CaB₂Se₄ (space group Fddd, orthorhombic) by ML-r²SCANh => optical dielectric constant 5.73
BiIn₂S₄ (space group P4/nnc, tetragonal) by ML-hybrid DFT (HSE06) => estimated bandgap 2.85 eV
K₂AgW₃O₈ (space group Fm-3m, cubic) by ML-hybrid DFT (HSE06) => estimated bandgap 0.00 eV
a-Ta₀.₅₂Hf₀.₃₇Zr₀.₁₁O₂.₂₆ by ML-r²SCAN+rVV10 (remark: a learned potential made the glass) => formation energy per atom -3.34 eV per atom